# ML estimates for possibly hypothetical materials (not first-principles results)

Calculations on orthorhombic Au8In2Ge (Immm) with ML-r2SCAN yield a predicted band-gap energy of 0.00 eV. With an ML model of a learned potential, we obtain for a-Al–Ta–Si–Mg–O (15.1 at.% Al, 14.1 at.% Ta, 2.7 at.% Si, 2.4 at.% Mg and 65.7 at.% O) a mass density (ρ) of 5.07 g cm⁻³. With ML-r2SCAN with HSE06's shift, we obtain for melt-quenched amorphous Si0.52Zr0.33B0.11P0.04O1.965 (remark: a learned potential made the glass; this method failed a lab check) a predicted optical band gap E_g from the Tauc plot of 5.81 eV. Calculations on monoclinic CaNiMnO6 (C2) (300 K) with ML-r2SCAN+U yield a monoisotopic lattice thermal conductivity of 11.0 W/m·K. Calculations on monoclinic Ag3Mg2SbO6 (C2/m) with ML-r2SCANh yield a ΔE_f of -1.62 eV per atom. With an ML model of a dielectric-dependent hybrid + SOC, we obtain for the SrTiO3/KSb0.5Nb0.5O3 heterojunction on a (001) Sr0.5Pb0.5TiO3 substrate (remark: this method failed a lab check) a valence band offset ΔE_v (positive if lower in KNb0.5Sb0.5O3) of 0.72 eV. With ML-r2SCAN, we obtain for rhombohedral K3Mg6Al(PO4)6 (R-3c) (remark: without LO-TO splitting) a highest phonon wavenumber at q = 0 (without LO–TO splitting) of 1179 cm-1. With ML-HSE06, we obtain for Bi6CoO12 (P-1) a predicted band-gap energy of 0.85 eV. With ML-r2SCAN, we obtain for a neutral O vacancy in BaAl4O7 (Pnma) (O-rich) an E_f of 6.21 eV. With ML-r2SCAN with HSE06 band edges, we obtain for a nitrogen-on-zirconium antisite defect (N_Zr) in tetragonal KZr2N3 (I4/mmm) (remark: further charges may be stable) a charge-state transition level (+1/0) referenced to the VBM of 1.00 eV. With ML-r2SCAN, we obtain for a (10-10) slab of hexagonal Hf2ZrN (P6_3/mmc) a work function φ of 3.81 eV. Calculations on P63/mmc Re(10-10) on I-43d Y2C3(100) with ML-r2SCAN+rVV10 (remark: this method failed a lab check) yield a work of interfacial separation of 3.06 J/m2.